Estimates for ideal, clean interfaces

estimated r²SCAN+rVV10 gives Mg(0001) [P63/mmc] grown on PbTiO3(100) [Pm-3m] (remark: this method failed a lab check: work of separation) a work of separation W_sep of 1.29 J m-2. estimated r²SCAN+rVV10 predicts that GdSb(100) [Fm-3m] grown on Os(10-10) [P63/mmc] has a work of separation W_sep of 3.17 J m-2. estimated r²SCAN+rVV10 gives Co2MnSn(100) [Fm-3m] grown on Co2FeAl(110) [Fm-3m] a work of separation W_sep of 4.42 J m-2. estimated r²SCAN+rVV10 predicts that CoGa3(001) [P42/mnm] grown on Co2FeSi(100) [Fm-3m] has a work of separation W_sep of 3.68 J m-2. estimated r²SCAN+rVV10 predicts that Co2FeGa(100) [Fm-3m] grown on ZrPtGe(100) [Pnma] has a work of separation W_sep of 4.24 J m-2. estimated r²SCAN+rVV10 gives Pm-3m BaSnO3(110) on F-43m NbFeSb(110) a work of separation W_sep of 2.48 J m-2. estimated r²SCAN+rVV10 predicts that NiSb(10-10) [P63/mmc] grown on Ta3B2(100) [P4/mbm] has a work of separation W_sep of 2.72 J m-2. estimated r²SCAN+rVV10 predicts that NbIr(100) [P4/mmm] grown on ScF3(100) [Pm-3m] (remark: this method failed a lab check: work of separation) has a work of separation W_sep of 1.06 J m-2. estimated r²SCAN+rVV10 predicts that the CuAu(101)/Ta2Si(101) interface (remark: this method has passed no lab check, and failed one on pairs that react) has a work of separation W_sep of 3.3 J m-2. estimated r²SCAN+rVV10 gives Ta4N5(001) [I4/m] grown on TiRu(100) [Pm-3m] a work of separation W_sep of 3.65 J m-2. estimated r²SCAN+rVV10 predicts that TaNi3(010) [Pmmn] grown on Ni3P(100) [I-4] has a work of separation W_sep of 4.91 J m-2. estimated r²SCAN+rVV10 gives HfSi2(021) [Cmcm] grown on ThRh3(110) [Pm-3m] a work of separation W_sep of 4.68 J m-2. estimated r²SCAN+rVV10 predicts that Al(111) [Fm-3m] grown on KBr(110) [Fm-3m] (remark: this method failed a lab check: work of separation) has a work of separation W_sep of 0.29 J m-2. estimated r²SCAN+rVV10 gives W2B(001) [I4/mcm] grown on LaCuOS(001) [P4/nmm] (remark: this method failed a lab check: work of separation) a work of separation W_sep of 3.08 J m-2. estimated r²SCAN+rVV10 gives CrB(010) [Cmcm] grown on Y2Ge2O7(001) [P43212] (remark: this method failed a lab check: work of separation) a work of separation W_sep of 1.73 J m-2. estimated r²SCAN+rVV10 predicts that KZnF3(110) [Pm-3m] grown on Rb2HgO2(001) [I4/mmm] has a work of separation W_sep of 0.27 J m-2. estimated r²SCAN+rVV10 gives ZrB2(11-20) [P6/mmm] grown on NbPd3(001) [I4/mmm] a work of separation W_sep of 4.77 J m-2. estimated r²SCAN+rVV10 gives FePt(101) [P4/mmm] grown on V5Si3(100) [I4/mcm] a work of separation W_sep of 4.42 J m-2. estimated r²SCAN+rVV10 gives Ho(0001) [P63/mmc] grown on Tm(10-10) [P63/mmc] a work of separation W_sep of 2.34 J m-2. estimated r²SCAN+rVV10 gives CaTiO3(001) [Pnma] grown on Bi2S3(100) [Pnma] a work of separation W_sep of 0.63 J m-2. estimated r²SCAN+rVV10 predicts that MnSb(10-10) [P63/mmc] grown on PdAs2(110) [Pa-3] has a work of separation W_sep of 1.69 J m-2. estimated r²SCAN+rVV10 predicts that V3Sn(100) [Pm-3n] grown on AlF3(01-12) [R-3c] (remark: this method failed a lab check: work of separation) has a work of separation W_sep of 1.13 J m-2. estimated r²SCAN+rVV10 gives C2/c Lu2SiO5(10-1) on R-3 CrGeTe3(0001) a work of separation W_sep of 0.34 J m-2. estimated r²SCAN+rVV10 gives the Cu3Au(111)/ScPO4(100) interface (remark: this method failed a lab check: a work of adhesion's change between two substrates) a work of separation W_sep of 0.57 J m-2. estimated r²SCAN+rVV10 gives RuO2(101) [P42/mnm] grown on Pd7Se2(001) [P21/c] a work of separation W_sep of 1.53 J m-2. estimated r²SCAN+rVV10 gives PdCoO2(0001) [R-3m] grown on Hf5Te4(110) [I4/m] a work of separation W_sep of 3.26 J m-2. estimated r²SCAN+rVV10 gives Pm-3m YbIn(111) on Fm-3m Ni(111) a work of separation W_sep of 2.8 J m-2. estimated r²SCAN+rVV10 predicts that MgBr2(0001) [P-3m1] grown on MoO3(100) [Pnma] has a work of separation W_sep of 0.17 J m-2. estimated r²SCAN+rVV10 gives LaB6(111) [Pm-3m] grown on BaMoO3(111) [Pm-3m] a work of separation W_sep of 3.22 J m-2. estimated r²SCAN+rVV10 gives CoSi2(110) [Fm-3m] grown on SrPd2(111) [Fd-3m] a work of separation W_sep of 2.32 J m-2. estimated r²SCAN+rVV10 gives Pd(111) [Fm-3m] grown on Nb3Al2C(100) [P4132] a work of separation W_sep of 4.47 J m-2. estimated r²SCAN+rVV10 gives P-6m2 WN(0001) on R-3m KLaS2(10-11) (remark: this method failed a lab check: work of separation) a work of separation W_sep of 1.41 J m-2.